Rough figures, taken from calculations and perturbed at random.

With exchange and correlation described by approximate HSE06+SOC, the VBO (GaP − Al0.5Ga0.5P) for the GaP/Ga0.5Al0.5P heterojunction on GaP(110) is 0.22 eV.
Approximate dielectric-dependent hybrid+SOC VBO (K0.5Ag0.5Ta0.75Nb0.25O3 − LaScO3) for K0.5Ag0.5Ta0.75Nb0.25O3/LaScO3 on GdScO3(001): 0.11 eV.
For the VBO (CdTe − Hg0.5Zn0.0625Mg0.4375Te) for the CdTe/Hg0.5Zn0.0625Mg0.4375Te heterojunction on CdTe(110), the approximate HSE06+SOC value is 0.1 eV.
The predicted VBO (Al0.8125Ga0.1875N − AlN) for Al0.8125Ga0.1875N/AlN on AlN(10−10) (remark: this method failed a lab check: barrier for holes), using approximate HSE06+SOC, is 0.2 eV.
For the VBO (In0.6875Ga0.3125As − In0.6875Al0.3125As) of the Ga0.3125In0.6875As/Al0.3125In0.6875As heterojunction on InP(001), approximate HSE06+SOC yields 0.11 eV.
Checked the approximate HSE06+SOC VBO (In0.625Al0.375As0.3125P0.6875 − Al0.8125Ga0.1875As) for the In0.625Al0.375As0.3125P0.6875/Ga0.1875Al0.8125As heterojunction on GaAs(001) and got 0.10 eV.
The approximate HSE06+SOC number for the VBO (AlAs0.875P0.125 − AlAs0.6875P0.3125) of the AlP0.125As0.875/AlP0.3125As0.6875 heterojunction on GaAs(001) is 0.09 eV.
